Estimates for ideal, clean interfaces

* orthorhombic Y4C5(110)/hexagonal CdS(11-20) stack: ML-predicted r²SCAN+rVV10 (remark: this method failed a lab check: work of separation) ideal work of separation 1.33 J/m²
* P21/m TaSe3(10-1) on P63/mcm Hf5Ge3(0001): ML-predicted r²SCAN+rVV10 ideal work of separation 2.46 J/m²
* monoclinic NbSb2(10-1)/A15 W(111) stack: ML-predicted r²SCAN+rVV10 ideal work of separation 3.12 J/m²
* Pm-3m AuZn(110) on P63/mmc MoS2(0001): ML-predicted r²SCAN+rVV10 (remark: this method failed a lab check: work of separation) ideal work of separation 0.52 J/m²